Machine-learning estimates, not calculations

ML-estimated r2SCAN+rVV10 run on P-6m2 NbN(10-10) on R-3m PtCoO2(0001) finished: W_sep = 4.2 J/m^2
ML-estimated r2SCAN+rVV10 run on monoclinic NbTe2(20-1)/monoclinic Ta6S(001) junction finished: W_sep = 2.2 J/m^2
ML-estimated r2SCAN+rVV10 run on Fm-3m PtSn2(110) on Pnma BaCu2Se2(001) (remark: this method failed a lab check: work of separation) finished: W_sep = 1.3 J/m^2
ML-estimated r2SCAN+rVV10 run on hexagonal WC(10-11)/hexagonal Ru(0001) junction finished: W_sep = 4.9 J/m^2
ML-estimated r2SCAN+rVV10 run on tetragonal TiAlN2(001) [rock salt (100)]/tetragonal AgLaOS(102) junction (remark: this method failed a lab check: work of separation) finished: W_sep = 1.6 J/m^2
ML-estimated r2SCAN+rVV10 run on P6/mmm NbAu2(10-10) on I4mm BaSrTi2O6(100) [perovskite (110)] (remark: this method failed a lab check: work of separation) finished: W_sep = 2.2 J/m^2
ML-estimated r2SCAN+rVV10 run on hexagonal Sr(10-10)/fcc Cu(100) junction finished: W_sep = 1.9 J/m^2
ML-estimated r2SCAN+rVV10 run on cubic Ge(100)/orthorhombic InI(111) junction finished: W_sep = 0.6 J/m^2